Estimated by a model fitted to DFT

With ML-predicted HSE06, we obtain for the F_O-Re_Hf complex in monoclinic HfO2 a binding energy of the neutral pair of 1.01 eV. Calculations on the first-neighbour pair formed by one Pt atom in place of a host C atom and Ga on the Si sublattice in 4H-SiC with estimated HSE06 yield a binding energy for Ga_Si(-1) + Pt_C(0) → Ga_Si–Pt_C(-1) of 0.46 eV.